- amorphous NbO1.881N0.413: ML-DFT (r2SCAN) (remark: a learned potential made the glass) ε(0) 28
- amorphous Hf0.64Al0.26Si0.1O0.385N0.99: ML-DFT (r2SCAN) (remark: a learned potential made the glass) ε(0) 20
- amorphous Si0.71Mg0.29O0.768N0.628: ML-DFT (r2SCAN) (remark: a learned potential made the glass) ε(0) 8
- amorphous 28.9Ta2O5-51.9TiO2-19.3Nb2O5 (mol%): ML-DFT (r2SCAN) (remark: a learned potential made the glass) ε(0) 23